1. cubic ZnGa2O4(110)/cubic Cu3NbSe4(110) stack: ML-r2SCAN+rVV10 with HSE06 band edges valence band offset (ZnGa2O4 relative to Cu3NbSe4) -2.6 eV
2. cubic MgS(100)/orthorhombic SiSe2(100) stack: ML-r2SCAN+rVV10 with HSE06 band edges valence band offset (MgS relative to SiSe2) 0.6 eV
3. cubic KBr(100)/SiO2(001) [I-42d] stack: ML-r2SCAN+rVV10 with HSE06 band edges valence band offset (KBr relative to SiO2) 2.5 eV
4. scheelite-type SrZnF4(001)/tetragonal PdSe(001) stack: ML-r2SCAN+rVV10 with HSE06 band edges valence band offset (SrZnF4 relative to PdSe) -4.6 eV
5. hexagonal MoS2(0001)/cubic InAs(110) stack: ML-r2SCAN+rVV10 with HSE06 band edges valence band offset (MoS2 relative to InAs) -0.5 eV
6. cubic ScN(100)/rhombohedral Al2O3(01-12) stack, coincidence cell 2: ML-r2SCAN+rVV10 with HSE06 band edges valence band offset (ScN relative to Al2O3) 3.0 eV
7. cubic Y2Ti2O7(110)/cubic BP(110) stack: ML-r2SCAN+rVV10 with HSE06 band edges valence band offset (Y2Ti2O7 relative to BP) -2.8 eV
8. tetragonal SrHCl(001)/ferroelectric orthorhombic ZrO2(100) stack: ML-r2SCAN+rVV10 with HSE06 band edges valence band offset (SrHCl relative to ZrO2) 1.3 eV
9. I4/mmm SrO2(001) on R-3m MgCN2(01-12): ML-r2SCAN+rVV10 with HSE06 band edges valence band offset (SrO2 relative to MgCN2) -0.1 eV
10. orthorhombic Ta3N5(001)/monoclinic ZnSiO3(110) stack: ML-r2SCAN+rVV10 with HSE06 band edges valence band offset (Ta3N5 relative to ZnSiO3) 2.4 eV
11. P63/mmc MoS2(0001) on P41212 MgAs4(100): ML-r2SCAN+rVV10 with HSE06 band edges valence band offset (MoS2 relative to MgAs4) -0.6 eV
12. Fm-3m AgCl(100) on P213 OsSi(100), fit 2: ML-r2SCAN+rVV10 with HSE06 band edges valence band offset (AgCl relative to OsSi) -1.3 eV
13. tetragonal HgI2(001)/trigonal CaMg2N2(0001) stack: ML-r2SCAN+rVV10 with HSE06 band edges valence band offset (HgI2 relative to CaMg2N2) -1.4 eV
14. monoclinic HgCdO2(100)/cubic Ge(100) stack: ML-r2SCAN+rVV10 with HSE06 band edges valence band offset (HgCdO2 relative to Ge) -1.7 eV
15. P4/nmm AcOBr(001) on F-43m CuI(100): ML-r2SCAN+rVV10 with HSE06 band edges valence band offset (AcOBr relative to CuI) -2.3 eV
16. orthorhombic SrCaGe(001)/cubic BaSnO3(100) stack: ML-r2SCAN+rVV10 with HSE06 band edges valence band offset (SrCaGe relative to BaSnO3) 3.3 eV
17. cubic RbF(100)/trigonal SiO2(01-11) stack: ML-r2SCAN+rVV10 with HSE06 band edges valence band offset (RbF relative to SiO2) 1.1 eV
18. trigonal ZrSe2(0001)/tetragonal SnO2(101) stack: ML-r2SCAN+rVV10 with HSE06 band edges valence band offset (ZrSe2 relative to SnO2) 2.2 eV
19. Imma Zn2SnO4(010) [spinel (110)] on Ia-3 Sc2O3(100): ML-r2SCAN+rVV10 with HSE06 band edges valence band offset (Zn2SnO4 relative to Sc2O3) 0.6 eV
20. cubic CsH(110)/cubic InP(100) stack, coincidence cell 2: ML-r2SCAN+rVV10 with HSE06 band edges valence band offset (CsH relative to InP) -1.0 eV
21. β-Ba2TiO4(10-1)/tetragonal InGaP2(112) [zincblende (110)] stack: ML-r2SCAN+rVV10 with HSE06 band edges valence band offset (Ba2TiO4 relative to InGaP2) -2.8 eV
22. orthorhombic SiS2(010)/orthorhombic GdAlO3(001) stack: ML-r2SCAN+rVV10 with HSE06 band edges (remark: 4f levels left out) valence band offset (SiS2 relative to GdAlO3) 0.1 eV
23. R-3m CsICl2(0001) on I-42d CuInSe2(103): ML-r2SCAN+rVV10 with HSE06 band edges valence band offset (CsICl2 relative to CuInSe2) -1.4 eV
24. I4/mmm Ca2ZnN2(001) on F-43m GaP(110): ML-r2SCAN+rVV10 with HSE06 band edges valence band offset (Ca2ZnN2 relative to GaP) 1.0 eV